Formula & Space group & System & Theory & Result \\
\hline
silver & No. 194 & isolated Sn solute atom & ML-DFT (r2SCAN) & solution energy relative to the elemental solute 0.0 eV \\
Cmcm AgCuS(010) on Pnma LaYO3(110) & - & - & ML-r2SCAN+rVV10 with HSE06 band edges & valence band offset E_v(AgCuS) − E_v(LaYO3) 1.9 eV \\